a-Al0.83B0.17O0.66N0.56 by ML-r2SCAN with HSE06's shift (remark: a learned potential made the glass; this method failed a lab check) => predicted Tauc gap 4.6 eV
Si–In0.0625Ga0.9375P0.75Sb0.25 heterointerface on AlP(001) by ML-HSE06 + spin-orbit coupling (remark: this method failed a lab check) => hole barrier from the first layer into the second -0.6 eV
monoclinic DyTh3Cr6Ge6B6 in C2, (2 0 -3)-oriented surface by ML-r²SCAN => surface energy 1.7 J/m2
bilayer SnCl2 by ML-r2SCAN+rVV10 (remark: this method failed a lab check) => work of separation 0.25 J/m²
orthorhombic ordered Zn0.875Cd0.125CuO2 in Cmmm by ML-r2SCAN+U => shear modulus 47 GPa
monoclinic Ca2Ta6V3CdN17 in C2, (1 0 -2)-oriented surface by ML-r²SCAN => surface energy 1.3 J/m2
orthorhombic Hf2GeO6 in P212121, (0 1 1)-oriented surface, from the bulk band edges by ML-r2SCAN+U+rVV10 => ionization energy 7.5 eV
Ag2BiInS4 in P-4 by ML-HSE06 => predicted band gap 1.6 eV
monoclinic NaSi in C2/c, substitutional B on the Si site (BSi) by ML-HSE06 (remark: further charges may be stable) => transition level above valence band (0/-1) 0.8 eV
CuZn2O3 in Imm2, Cr on Zn's site by ML-r2SCAN with HSE06 band edges (remark: further charges may be stable) => transition level above valence band (+1/0) 2.0 eV
rhombohedral S2Zr2As3 in R-3m by ML-r2SCAN+rVV10 => predicted band gap 0.0 eV
trigonal MnGa21Sb6Rh5 in P321 by ML-r²SCAN => plasma frequency 2.5 eV
ScCo/4H-SiC (0001) metal-semiconductor junction by ML-r2SCAN with HSE06 band edges (remark: this method failed a lab check) => electron barrier 1.3 eV
monoclinic CaCrP2Se7 in P21/c by ML-r2SCAN+U => predicted band gap 1.2 eV
melt-quenched amorphous 80.4SiO2-16.5BaO-3.1P2O5 (mol%) by ML-r2SCAN+rVV10 (remark: a learned potential made the glass) => density 2.9 g/cm³
β-Al1.25In0.5Ga0.25O3/β-Ga2O3 on β-AlGaO3(010) by an ML model of a dielectric-dependent hybrid + spin-orbit coupling (remark: this method failed a lab check) => electron barrier from the first layer into the second -0.3 eV
Sn–Si1−xSnx (x = 0.0625) heterointerface on Si(110) by ML-HSE06 + spin-orbit coupling (remark: this method failed a lab check) => hole barrier from the first layer into the second 0.9 eV
triclinic Si13H11Ag3O2Os in P-1 by ML-r2SCAN+rVV10 => mean electron effective mass 0.9 m_e
HfSiO4–CoPt interface by ML-r²SCAN (remark: a learned potential made the glass) => unrelaxed work of separation 0.9 J/m²
monoclinic Ca2GaSnN3 in Cm, (4 0 -1)-oriented surface by ML-r²SCAN => surface energy 1.0 J/m2
rhombohedral Al2Cd3Ge2Se8 in R-3m by ML-r²SCAN => formation energy -0.6 eV/atom
V3Si (111) [Pm-3n] on a ZnGa2O4 (100) [Fd-3m] substrate by ML-r2SCAN+rVV10 (remark: this method failed a lab check) => work of separation 4.0 J/m²
Cc Cu2SiS3(010) on R3m BaTiO3(11-20) by ML-r2SCAN+rVV10 with HSE06 band edges => valence offset (film less substrate) 2.8 eV
orthorhombic Mg8ZnN6 in Fmmm, substitutional Y on the N site (YN), growth conditions most conducive to defect formation by ML-r2SCAN with HSE06 band edges (remark: further charges may be stable) => formation energy with Fermi level in mid gap 5.2 eV